Estimates, from a fitted model

For each compound: ML-estimated Young's modulus [gigapascals]; ML-estimated bulk modulus [GPa]
Nb3Co2: 217, 212
scandium pyrogermanate (Sc₂Ge₂O₇): 185, 159
Fe₂B₄W: 425, 289
Cr₂BS: 273, 172
LiTeH₁₂O₄: 20.5, 15.5
HfAlV: 157, 129
neodymium pyrogermanate (Nd₂Ge₂O₇): 148, 133
FeMg: 101, 72
NbGd2 (P6/mmm): 71, 57
Tm6Mn5Al7: 128, 85
Nb0.4Mn0.6N1.06 (Fm-3m): 256, 185
NbNiMo: 254, 237
Re₀.₈Ti₀.₂FeAs: 257, 197
Ti₀.₁₇Ta₀.₇₉V₀.₀₄Ge₀.₀₃C₀.₉₇: 499, 313
Zr₁.₀₈Ti₀.₉₂O₄: 226, 165
LaCo2SbN: 158, 117
PtGa0.8Au0.2: 130, 190
SrLi₂Ni₂Ge₂: 74, 55
Te₁.₆O₀.₄SbS: 33.3, 24.9
Ni0.7Co0.3Sb3 (Im-3): 117, 90
Al0.768Cd0.032Co6.32W0.88: 261, 208
VErWC₃: 367, 234
ScMn₆Ge₇: 216, 130
Nd10S19: 102, 82